ML estimates (not first-principles results)

Task: estimate the ML-r²SCAN+D3 result for amorphous Cd0.14As0.16Te0.24S0.46 (remark: a learned potential made the glass).
Answer: ΔE_f -0.17 eV atom⁻¹

Q: What does ML-r²SCAN+rVV10 with HSE06 band edges give for a film of Pm-3m ScRh3(100) on Fm-3m calcium selenide (100) (remark: this method failed a lab check)?
A: The n-SBH is 0.73 eV.

Q: What does ML-r²SCAN with HSE06 band edges give for zinc sulfide (001) with an Y5Ge3 overlayer (remark: this method failed a lab check)?
A: The n-SBH is 0.74 eV.

Task: estimate the ML-r2SCAN result for LiSb2H6N2F9 (Pnn2, No. 34).
Answer: shear modulus 9.7 GPa